Surrogate-model predictions

surrogate HSE06 gives a Fe–C defect pair (Fe_i–C_N) in hexagonal GaN a pairing energy ((C_N-Fe_i)⁺¹ from C_N⁻¹ + Fe_i⁺², isolated defects minus complex) of 1.94 eV.
ML-HSE06 predicts that B on Mg's site next to P on O's site in MgO (Fm-3m) has a pairing energy ((B_Mg-P_O)⁺⁴ from B_Mg⁺¹ + P_O⁺³, isolated defects minus complex) of 2.62 eV.
ML-estimated HSE06 predicts that a vacancy–P defect pair (VSi–PC) in 4H-SiC (P6_3mc, No. 186) has a pairing energy (neutral defects, isolated defects minus complex) of 4.29 eV.
ML-estimated HSE06 gives an O–Li defect pair (OP–LiIn) in zinc-blende InP (F-43m, No. 216) a pairing energy (p-type limit, EF = Ev, isolated defects minus complex) of 1.04 eV.
ML-predicted HSE06 gives a S–Ca defect pair (SAs–CaGa) in zinc-blende GaAs (F-43m, No. 216) a pairing energy (neutral defects, isolated defects minus complex) of 2.17 eV.
ML-estimated HSE06 gives a H–Cu defect pair (H_i–Cu_i) in α-quartz GeO2 a pairing energy (EF = Ev + Eg/2, isolated defects minus complex) of -0.58 eV.
ML-predicted HSE06 gives a Na–Cl defect pair (NaLa–ClO) in rhombohedral perovskite LaAlO3 a pairing energy (EF = Ev + Eg/2, isolated defects minus complex) of 0.88 eV.
ML-HSE06 gives N on O's site next to a vacancy of O in tetragonal SrTiO3 (I4/mcm) a pairing energy ((N_O-V_O)⁺⁷ from N_O⁺⁵ + V_O⁺², isolated defects minus complex) of 0.03 eV.
surrogate HSE06 gives a Ta–Sr defect pair (TaAl–SrAl) in 2H-AlN a pairing energy (n-type limit, EF = Ec, isolated defects minus complex) of 0.03 eV.
estimated HSE06 gives a vanadium interstitial defect neighboring Si at the Al position in α-Al2O3 (R-3c, No. 167) a pairing energy ((Si_Al-vanadium_i)⁰ from Si_Al⁺¹ + vanadium_i⁻¹, isolated defects minus complex) of 2.25 eV.
ML-HSE06 gives Mn on Hf's site next to Ti on Si's site in HfSiO4 (I41/amd) a pairing energy ((Mn_Hf-Ti_Si)⁻³ from Mn_Hf⁻² + Ti_Si⁻¹, isolated defects minus complex) of -0.28 eV.
ML-estimated HSE06 gives a Na–C defect pair (NaZr–CZr) in zircon-type ZrSiO4 a pairing energy ((C_Zr-Na_Zr)⁰ from C_Zr⁰ + Na_Zr⁰, isolated defects minus complex) of 1.65 eV.
ML-predicted HSE06 gives a Zr–B defect pair (ZrTi–BTi) in anatase TiO2 (I4_1/amd, No. 141) a pairing energy ((B_Ti-Zr_Ti)⁰ from B_Ti⁰ + Zr_Ti⁰, isolated defects minus complex) of 0.12 eV.
ML-HSE06 predicts that a Zn–Mn defect pair (ZnGa–MnGa) in InGaZnO4 (P2/m, No. 10) (an ordered alloy) has a pairing energy ((Mn_Ga-Zn_Ga)⁻¹ from Mn_Ga⁰ + Zn_Ga⁻¹, isolated defects minus complex) of 0.1 eV.
ML-predicted HSE06 predicts that a Si–In defect pair (SiSn–InSn) in rutile SnO2 has a pairing energy (n-type limit, EF = Ec, isolated defects minus complex) of 0.2 eV.
surrogate HSE06 predicts that a Be–C defect pair (Be_i–C_Se) in 2H-WSe2 (P6_3/mmc, No. 194) has a pairing energy (neutral defects, isolated defects minus complex) of 3.71 eV.
ML-predicted HSE06 predicts that a vacancy of Si next to interstitial vanadium (V, which isn't a vacancy) in β-Si3N4 (P63/m) has a pairing energy (neutral defects, isolated defects minus complex) of 8.61 eV.
ML-HSE06 gives a S–Na defect pair (SO–NaHf) in baddeleyite-type HfO2 a pairing energy ((Na_Hf-S_O)⁻¹ from Na_Hf⁻³ + S_O⁺², isolated defects minus complex) of 2.66 eV.
surrogate HSE06 predicts that a Cu–Pd defect pair (Cu_i–Pd_Si) in c-Si has a pairing energy ((Pd_Si-Cu_i)⁰ from Pd_Si⁻¹ + Cu_i⁺¹, isolated defects minus complex) of 0.87 eV.
estimated HSE06 gives a Li–N defect pair (Li_i–N_Ge) in Ge-I a pairing energy ((N_Ge-Li_i)⁰ from N_Ge⁻¹ + Li_i⁺¹, isolated defects minus complex) of 0.98 eV.
ML-estimated HSE06 gives a Ta–Sn defect pair (TaZr–SnZr) in monoclinic ZrO2 (P2_1/c, No. 14) a pairing energy (neutral defects, isolated defects minus complex) of 0.44 eV.
estimated HSE06 gives a W–Hf defect pair (WGa–HfGa) in zinc-blende GaP (F-43m, No. 216) a pairing energy ((Hf_Ga-W_Ga)⁺³ from Hf_Ga⁺¹ + W_Ga⁺², isolated defects minus complex) of -0.63 eV.
ML-estimated HSE06 gives a Li–Ti defect pair (Li_i–Ti_Ca) in CaF2 (Fm-3m, No. 225) a pairing energy ((Ti_Ca-Li_i)⁻¹ from Ti_Ca⁻¹ + Li_i⁰, isolated defects minus complex) of 1.04 eV.
ML-estimated HSE06 predicts that a H–Ta defect pair (H_i–Ta_Zn) in wurtzite ZnO has a pairing energy ((Ta_Zn-H_i)⁰ from Ta_Zn⁺¹ + H_i⁺¹ + 2 e⁻, isolated defects minus complex) of -0.3 eV.